Surrogate-model predictions

ML-estimated r²SCAN run on diamond-cubic elemental silicon, Pd(i) diffusion, singly positive finished: migration barrier = 0.26 eV
estimated r²SCAN run on NiSi2 in Fm-3m, C migration by the vacancy mechanism, fluorite-type, on Si's site, paired with a vacancy of Si finished: migration barrier = 1.61 eV
estimated HSE run on diamond-cubic germanium, vacancy-assisted diffusion of substitutional carbon on germanium sites, doubly positive finished: migration barrier = 2.17 eV
estimated r²SCAN run on Al2O3 in C2/m, Ge migration by the interstitial mechanism, θ-phase, charge +2 finished: migration barrier = 0.85 eV
ML-estimated HSE run on bulk 2H-moly disulfide, W(i) diffusion, net charge 0 finished: migration barrier = 1.43 eV
ML-estimated r²SCAN run on anatase titanium(IV) oxide, Mo(i) diffusion, triply positive finished: migration barrier = 1.43 eV
ML-r²SCAN run on garnet Y3Al5O12, Br(i) diffusion, singly positive finished: migration barrier = 1.09 eV
ML-predicted r²SCAN run on zinc-blende ZnTe, vacancy-assisted diffusion of substitutional yttrium on zinc sites, singly negative finished: migration barrier = 1.47 eV
ML-estimated HSE run on wurtzite gallium mononitride, vacancy-assisted diffusion of substitutional niobium on gallium sites, singly negative finished: migration barrier = 2.64 eV
ML-r²SCAN run on tetragonal tin(II) oxide, As(i) diffusion, singly positive finished: migration barrier = 0.81 eV
estimated r²SCAN run on rhombohedral lanthanum aluminium oxide, Si(i) diffusion, doubly negative finished: migration barrier = 1.33 eV
ML-r²SCAN run on 4H-carborundum, vacancy-assisted diffusion of substitutional bismuth on silicon sites, singly negative finished: migration barrier = 4.12 eV
ML-estimated r²SCAN run on tetragonal zirconium(IV) oxide, vacancy-assisted diffusion of substitutional nitrogen on oxygen sites, singly positive finished: migration barrier = 1.14 eV
surrogate HSE run on InP in F-43m, W migration by the vacancy mechanism, zinc-blende, on In's site, paired with a vacancy of In, charge -2 finished: migration barrier = 2.24 eV
ML-r²SCAN run on GeO2 in P42/mnm, Co migration by the interstitial mechanism, rutile, charge +1 finished: migration barrier = 0.48 eV
estimated r²SCAN run on zinc-blende ZnS, Al(i) diffusion, triply positive finished: migration barrier = 1.57 eV